Properties predicted by machine learning for possibly hypothetical materials (not first-principles results)

With ML-HSE06 on a learned potential's paths, we obtain for Cu interstitial migration in CuCN2 (I-42d) (ion charge: 2, path: the easiest) a migration energy barrier of 0.34 eV.
Calculations on a two-layer LiTi2O4(OH) slab with ML-r2SCAN+rVV10 (remark: this method failed a lab check) yield a work of separation W_sep of 0.483 J/m².